Estimates for ideal, clean interfaces

crystal & functional & remark & result \\
\hline
Pd(111) on Ti5Si3(10−10) (Mn5Si3 structure) & ML-predicted r2SCAN+rVV10 & this method has passed no lab check, and failed one on pairs that react & interfacial cleavage energy 4.81 J/m^2 \\
RbTmS2 (0001)/Si (110) interface & ML-predicted r2SCAN+rVV10 & - & work of separation (WoS) 0.29 J/m^2 \\
RhSi (100)/MoSe2 (0001) interface & ML-predicted r2SCAN+rVV10 & this method failed a lab check: work of separation & work of separation (WoS) 0.61 J/m^2 \\
NiGe (011)/NbB (001) interface & ML-predicted r2SCAN+rVV10 & - & work of separation (WoS) 3.34 J/m^2 \\
Mg(0001) on Si-ended V3Si(111) (A15 structure) & ML-predicted r2SCAN+rVV10 & this method has passed no lab check, and failed one on pairs that react & interfacial cleavage energy 2.05 J/m^2 \\
Sr(001) on Ti5Si3(10−10) (Mn5Si3 structure) & ML-predicted r2SCAN+rVV10 & this method has passed no lab check, and failed one on pairs that react & interfacial cleavage energy 1.74 J/m^2 \\
PtSn2 (111)/MgI2 (0001) interface & ML-predicted r2SCAN+rVV10 & this method failed a lab check: work of separation & work of separation (WoS) 0.25 J/m^2 \\
I4/mmm Pr2O2Te(103) on R-3m RbNdS2(10-14) & ML-predicted r2SCAN+rVV10 & - & work of separation (WoS) 0.92 J/m^2 \\
NbRh3 (110)/NdPdBi (110) interface & ML-predicted r2SCAN+rVV10 & this method failed a lab check: work of separation & work of separation (WoS) 3.04 J/m^2 \\
monoclinic MoO2 (100)/SrMg2As2 (0001) interface & ML-predicted r2SCAN+rVV10 & this method failed a lab check: work of separation & work of separation (WoS) 1.42 J/m^2 \\
Fm-3m NaF(100) on P-3m1 SnS2(0001) & ML-predicted r2SCAN+rVV10 & - & work of separation (WoS) 0.26 J/m^2 \\
NiTe2 (0001)/Nb3S4 (10-10) interface & ML-predicted r2SCAN+rVV10 & - & work of separation (WoS) 1.26 J/m^2 \\
ZnP2 (001)/InF3 (10-14) interface & ML-predicted r2SCAN+rVV10 & - & work of separation (WoS) 1.04 J/m^2 \\
ScGe2 (021)/ZrSi2 (021) interface & ML-predicted r2SCAN+rVV10 & - & work of separation (WoS) 2.92 J/m^2 \\
Ce(111) on OsB2(210) (ruthenium diboride structure) & ML-predicted r2SCAN+rVV10 & this method has passed no lab check, and failed one on pairs that react & interfacial cleavage energy 3.81 J/m^2 \\
Ga (010) bonded to Si-terminated FeSi-type CoSi (111) & ML-predicted r2SCAN+rVV10 & this method has passed no lab check, and failed one on pairs that react & interfacial cleavage energy 2.93 J/m^2 \\